ML-r²SCAN+rVV10 with HSE06 band edges gives Pt$_3$Sn(111) on TiO$_2$(101) (anatase structure) a Φ$_{Bn}$ of 0.37 eV.
ML-r²SCAN with HSE06 band edges predicts that an I atom occupying an O lattice site (I$_\text{O}$) in NbSbO$_4$ (Pna2$_1$, orthorhombic) (defect formation energy minimized over growth conditions) (remark: further charges may be stable) has a defect formation energy E^f for a mid-gap Fermi level of 2.07 eV.
ML-r²SCAN and r²SCAN+rVV10 predicts that NaFrCl$_2$ (P4/nmm, tetragonal) has a high-frequency dielectric constant of 2.54.
ML-r²SCAN+rVV10 predicts that the hexagonal Nb$_3$Te$_4$(10-10)/cubic BaF$_2$(111) interface (remark: this method failed a lab check) has a separation work of 0.62 J/m2.
ML-r²SCAN+rVV10 predicts that the Pd$_5$Te$_2$(100) surface (C2/m, monoclinic) has an E$_{surf}$ of 0.84 J/m2.
ML-r²SCAN+rVV10 gives amorphous Si62Ca27Al11 oxynitride with 59% N (remark: a learned potential made the glass) a Young modulus of 138 GPa.
ML-HSE06+SOC gives the In$_{0.125}$Ga$_{0.875}$As/In$_{0.3125}$Al$_{0.6875}$As$_{0.625}$P$_{0.375}$ interface, (001) orientation, at the in-plane lattice constant of GaAs (remark: this method failed a lab check) a conduction band lineup (In$_{0.3125}$Al$_{0.6875}$As$_{0.625}$P$_{0.375}$ measured from In$_{0.125}$Ga$_{0.875}$As) of 0.32 eV.
ML-r2SCAN gives Ga$_2$Zn$_3$Se$_6$ (C2, monoclinic) an electron effective mass m* of 0.158 m_0.
ML-r²SCAN+rVV10 predicts that the interchange of one Al atom and one In atom in ordered In$_{0.2}$Al$_{0.8}$Sb (Imm2, orthorhombic) (charge: 0) has a formation energy of a pair of neighbouring anti-site defects of -0.03 eV.
ML-r²SCAN+rVV10 gives a-TeO$_2$-CaO (43 mol% CaO, balance TeO$_2$) (remark: a learned potential made the glass) a Young modulus of 46.1 GPa.
ML-r²SCAN+rVV10 predicts that C$_3$H$_7$CdCl$_2$NO$_2$ (Pna2$_1$, orthorhombic) has a hole effective mass of 4.7 m_0.
ML-r2SCAN predicts that a neutral Si vacancy in YPt2Si2 (I4/mmm) (Si-rich) has an E$_f$ of 1.65 eV.
ML-r²SCAN+rVV10 gives a two-layer CaSbO$_3$ slab (remark: this method failed a lab check) an interfacial work of separation of 0.418 J/m2.
ML-r²SCAN+rVV10 gives the VS$_2$–1L-InSe interface an unrelaxed separation energy per unit area of 0.25 J/m2.
ML-r²SCAN+rVV10 with HSE06 band edges gives the ZrC(100)–1L-Bi$_2$Se$_3$ interface (remark: this method failed a lab check) a Φ$_{Bn}$ of -0.85 eV.
ML-r2SCAN gives ScTi2Rh3 (P4/mmm) a plasma frequency of 4.31 eV.
ML-r²SCAN+U predicts that Sr$_6$YLuB$_6$O$_{18}$ (R-3, rhombohedral) (remark: without LO-TO splitting) has a highest phonon wavenumber at q = 0 (without LO–TO splitting) of 1334 cm^-1.
ML-r²SCAN+rVV10 predicts that the cubic CoAl$_2$O$_4$(111)/SiO$_2$(110) (I-42d) interface (remark: this method failed a lab check) has a separation work of 2.41 J/m2.
ML-r²SCAN+rVV10 with HSE06 band edges gives cubic PtAl(100)/tetragonal CaHI(001) (remark: this method failed a lab check) a Φ$_{Bn}$ of 1.18 eV.
ML-r2SCAN predicts that BiAlN$_2$ (P-3m1, trigonal) has a bulk modulus B of 88 GPa.
ML-r²SCAN+U and HSE06 gives Li2Fe3(P2O7)2 (P21/c) a static ε$_r$ of 7.1.
ML-r²SCAN+rVV10 gives P-6m2 MoC(10-11) on P4/mmm Ba2Nb5O9(001) (remark: this method failed a lab check) a separation work of 2.49 J/m2.
ML-r2SCAN gives In$_2$PbO$_4$ (Cmcm, orthorhombic) an enthalpy of formation of -1.57 eV atom⁻¹.
ML-r²SCAN+rVV10 predicts that a-Al$_{0.61}$Zr$_{0.19}$Si$_{0.2}$O$_x$N$_y$ (N/(N+O) = 0.22) (remark: a learned potential made the glass) has a Young modulus of 151 GPa.